These calculated values have been blurred a little, so none is exact.

Within approximate HSE06 hybrid DFT, the impurity segregation energy (interface minus bulk GaN) for Be in place of Ga or In at the interface of In0.25Ga0.75N on GaN(0001) (2.85×10¹⁴ per cm²) comes to about -0.2 eV.
With approximate HSE06 hybrid DFT, the impurity segregation energy (interface minus bulk GaN) for interstitial Cu at the In₀.₂₅Ga₀.₇₅N/GaN(0001) interface (2.85×10¹⁴ per cm²) is -0.4 eV.
The approximate r2SCAN meta-GGA prediction for the highest solute-jump saddle-point energy Esp of V_Ir-mediated Al_Ir diffusion in fcc Ir is about 0.01 eV.
Property: conduction band discontinuity ΔEc (positive if higher in GaAs₀.₅Sb₀.₅); system: the InAlAs (50% In)/GaAsSb (50% Sb) interface on a (001) InP substrate; approximate HSE06 + SOC value: 0.1 eV.
The short answer is that the approximate HSE06 hybrid DFT [0 0 1] migration barrier for Au migration by the interstitial mechanism in TiO2 (P42/mnm, rutile, charge +3) (remark: The test that the top is a first-order saddle didn't settle) is 1.06 eV.
Approximate HSE06 + SOC predicts the segregation energy with respect to a bulk site for S-doped a-Ti₀.₅₀Si₀.₅₀/Si contact sample 11 (dopant on Si site 3, layer 1, coordination: 6 Ti + 2 Si) to be -3.0 eV.
The table lists the approximate r2SCAN meta-GGA vacancy–solute binding energy (positive values indicate attraction) for vacancy-mediated vanadium diffusion on the tantalum sublattice in bcc Ta as about 0.1 eV.
We report the approximate HSE06 + SOC valence band discontinuity ΔEv (positive if higher in GaAs₀.₃₇₅Sb₀.₆₂₅) for the GaAsSb (62.5% Sb)/InGaAs (75% In) interface on a (001) InP₀.₈₇₅Sb₀.₁₂₅ substrate as about 0.42 eV.
In this work, the work of separation for Pm-3m Sr3BiN(110) on P-3m1 Er2O2Se(01-11) at the approximate r2SCAN+rVV10 level is about 0.64 J/m2.
What does approximate r2SCAN meta-GGA give for the E_rel (lowest found at r = 4.52 Å, q = -2, zero at the nearest pair) of Zn on Si's site next to a vacancy of Si in diamond cubic Si (Fd-3m)? about 1.46 eV.
For substitutional Tl on Ge or Si sites at the Ge/Si(110) interface (1.59×10¹⁴ per cm²), the approximate r2SCAN meta-GGA E(impurity at interface) − E(impurity in bulk Ge) is about 0.0 eV.
This section concerns an aluminum dopant on a zirconium site in HfZrO₄ (Pc, an ordered alloy) (remark: the host may rearrange around Al_Zr(+1)), whose (+/0) defect level above the top of the valence band in approximate PBE0 is about 1.31 eV.
Checked the approximate r2SCAN+rVV10 with HSE06 band edges valence band discontinuity ΔEv (positive if higher in ZrO₂) for tetragonal ZrO₂(100) grown on orthorhombic GeS(001) and got about -2.76 eV.
We report the approximate r2SCAN meta-GGA (+/0) defect level above the top of the valence band for copper in an interstitial position neighboring a lutetium dopant on a hafnium site in monoclinic HfO₂ as 1.96 eV.
If approximate r2SCAN meta-GGA is used for Zr on Sc's site next to Zr on Sc's site in cubic Sc2O3 (Ia-3), the resulting (−/2−) defect level above the top of the valence band is 4.43 eV.
